About these data: all values are estimated by a machine-learned model of the named method and are neither calculated nor measured. Some random noise has been added.

The ML-predicted r2SCAN+rVV10 work of separation for Ir(001)/Na2O(111) (antifluorite structure) with 7.7e14 S atoms per square centimetre between film and substrate (remark: this method failed a lab check: a work of adhesion's change between two substrates) is 0.4 J/m2.
Applied to the Ir(111)/baddeleyite-type ZrO2(111) interface with a sheet density of 3.0e14 Si atoms per cm² (remark: not checked against measurements), ML-predicted r2SCAN gives the relaxed interfacial work of separation as 0.53 J/m2.
Our ML-predicted HSE06 estimate of the neutral-pair binding energy for a single N atom replacing O adjacent to a single Fe interstitial in quartz-type GeO2 is 4.3 eV.
Property: segregation energy (dopant energy at the best interface site minus that inside the semiconductor); system: O at an interstitial site at the junction of TaPt2 and Si(001) (remark: an idealized interface); ML-predicted r2SCAN value: -0.8 eV.
